To the reader: each result here is what a machine-learned model estimates the named functional would give, not a calculation or measurement. Some random noise has been added.

With exchange and correlation described by surrogate HSE06, the defect-defect binding energy for the first-neighbour pair formed by the Te-on-O substitution and Si occupying one Ce site in CeO2 (remark: all defects neutral) is about 3.6 eV.
In this work, the binding energy (energy released when two neutral defects form a neutral pair) for In occupying one Ge site immediately neighbouring H at a site normally held by Si in SiGe at the surrogate HSE06 level is 1.37 eV.
Next is La substituting for Ti in the first coordination shell of a single Ti interstitial in rutile TiO2, where surrogate HSE06 puts the pair dissociation energy (energy needed to split the neutral pair into isolated neutral defects) at 3.4 eV.
Property: work of separation (relaxed separated slabs minus the joined interface, per unit area, with the impurity on its preferred side); system: the NiAl(110)/CoSi2(111) (fluorite structure) stack with a sheet density of 1.3e15 F atoms per cm² between the layers (remark: this method has passed no lab check, and failed one on pairs that react); surrogate r2SCAN+rVV10 value: 0.7 J/m2.
Within surrogate HSE06, the binding energy (neutral pair relative to its separate neutral parts, positive if bound) for one Ge atom in place of a host Si atom and Mo substituting for Si side by side in Si comes to about 0.0 eV.
The surrogate r2SCAN+rVV10 work of separation (relaxed separated slabs minus the joined interface, per unit area, with the impurity on its preferred side) for the K(110)/LaAlO3(11-20) (rhombohedral perovskite structure) interface with 10.7 atoms of P per square nanometre (remark: this method failed a lab check: a work of adhesion's change between two substrates) is about 0.3 J/m2.
Evaluating the impurity-modified work of separation for an overlayer of Au(001) on O-ended delafossite-type PtCoO2(0001) with C at a coverage of 0.40 ML at the buried interface (remark: this method has passed no lab check, and failed one on pairs that react) with surrogate r2SCAN+rVV10 gives 2.1 J/m2.
Next is an interface between LuSi (CrB type) and SiGe(001) containing a single P atom replacing Si (remark: an idealized interface), where surrogate r2SCAN puts the dopant segregation energy (positive if the dopant prefers the semiconductor interior to every interface site) at -0.4 eV.
Modelling a single Co interstitial paired with Y on the Sc sublattice at nearest-neighbour distance in bixbyite Sc2O3 with surrogate HSE06, one finds that the pair binding strength (energy by which the neutral pair lies below its separate neutral constituents) is 0.79 eV.
The surrogate HSE06 prediction for the pair binding energy (neutral charge states, negative if unbound) of the Nb_W substitutional defect immediately neighbouring one Zn atom in an interstitial position in bulk 2H-WS2 is 1.48 eV.
Question: For C on a host lattice site and an extra Mn atom between lattice sites side by side in silicon, what is the pair binding energy (energy of the isolated neutral defects minus that of the neutral pair) in surrogate HSE06? Answer: about 0.7 eV.
The entry for the first-neighbour pair formed by Cr on the Si sublattice and Cu at an interstitial site in SiGe, ordered as zinc blende (the real alloy is random) records the surrogate HSE06 pair binding energy (neutral charge states, negative if unbound) as about 1.47 eV.
If you need the defect-defect binding energy for one O atom in an interstitial position adjacent to the Cr_i defect in germanium (remark: all defects neutral), surrogate HSE06 gives 0.38 eV.
